Output of a DFT surrogate for possibly hypothetical materials (not first-principles results)

LaAu2(SO4)4 (C2/m)
functional: ML-r2SCAN meta-GGA
Debye temperature from the mean phonon frequency: 944 K

SrBi (I4/mmm)
functional: ML-r2SCAN+rVV10
Debye temperature from the mean phonon frequency: 158 K

TlNdMo2O8 (P4/nnc)
functional: ML-r2SCAN meta-GGA
Debye temperature from the mean phonon frequency: 666 K

BaSnSiO5 (C2/c)
functional: ML-r2SCAN meta-GGA
Debye temperature from the mean phonon frequency: 775 K

CaZn2Te3 (Cc)
functional: ML-r2SCAN+rVV10
Debye temperature from the mean phonon frequency: 234 K

Ca2FeN3 (P-1)
functional: ML-r2SCAN meta-GGA
Debye temperature from the mean phonon frequency: 665 K

Ag2HgTeI2 (Cmc21)
functional: ML-r2SCAN+rVV10
Debye temperature from the mean phonon frequency: 149 K

FeV3O8 (P1)
functional: ML-r2SCAN+U
Debye temperature from the mean phonon frequency: 758 K

Ti12O23(O2) (C2/m)
functional: ML-r2SCAN meta-GGA
Debye temperature from the mean phonon frequency: 750 K

Ge2Te5 (C2/m)
functional: ML-r2SCAN+rVV10
Debye temperature from the mean phonon frequency: 203 K

SrMg3Ir3RuO12 (P3m1)
functional: ML-r2SCAN meta-GGA
Debye temperature from the mean phonon frequency: 725 K

BaCuIn (P-62m)
functional: ML-r2SCAN meta-GGA
Debye temperature from the mean phonon frequency: 166 K

ScSn2 (Cmcm)
functional: ML-r2SCAN meta-GGA
Debye temperature from the mean phonon frequency: 246 K

La2Ti2Si2O11 (C2/m)
functional: ML-r2SCAN meta-GGA
Debye temperature from the mean phonon frequency: 803 K

Ba3Cr3P3O11 (P-3m1)
functional: ML-r2SCAN meta-GGA
Debye temperature from the mean phonon frequency: 767 K

YVO4 (I41/amd)
functional: ML-r2SCAN meta-GGA
Debye temperature from the mean phonon frequency: 751 K